None of the values below was calculated or measured; each is a machine-learned estimate of what the named method would yield. Some random noise has been added.

System: the Ni(111)/PtCoO2(01-12) (delafossite type) interface with boron at 2/3 monolayer coverage (remark: not checked against measurements); functional: estimated r2SCAN meta-GGA; work of separation after relaxation: about 2.6 J m⁻².
Estimated r2SCAN meta-GGA predicts the relaxed adhesion energy (work per area to split the interface, minimized over which surface keeps the impurity) for a layer of Ga(010) on a substrate of MgF2(110) (rutile type) with a sheet density of 8.4e14 chlorine atoms per cm² sandwiched between them (remark: not checked against measurements) to be 0.1 J m⁻².
The estimated r2SCAN meta-GGA result for the work of separation of the Co(0001)/La2SiO5(100) (X1 oxyorthosilicate type) boundary decorated with an amount of hydrogen equivalent to 1/4 ML (remark: not checked against measurements) is 0.8 J m⁻².
In estimated r2SCAN meta-GGA, the relaxed separation work associated with a film of Ag(111) on LaOBr(001) (matlockite type) with sulfur at a dose of 8.2e14 cm^-2 at the interface (remark: not checked against measurements) is 0.1 J m⁻².
In the estimated r2SCAN meta-GGA description of the Ni(001)/RuO2(110) (rutile type) boundary decorated with 1.1e15 atoms/cm² of chlorine (remark: not checked against measurements), the relaxed work of separation is 0.33 J m⁻².
Using estimated r²SCAN+rVV10, we find that the work of adhesion (energy per area to part the interface into relaxed surfaces, leaving the impurity where the energy is lower) for an interface holding chlorine at 8.9 atoms per nm² between TiAl(101) and CaF2(111) (fluorite type) (remark: this method failed a lab check: a work of adhesion's change between two substrates) is 0.3 J m⁻².
In the estimated r2SCAN meta-GGA description of HfO2(001) (tetragonal zirconia structure) covered first with an amount of sulfur equivalent to 1/3 ML and then with Ta(110) (remark: not checked against measurements), the relaxed separation energy per unit area is about 0.5 J m⁻².
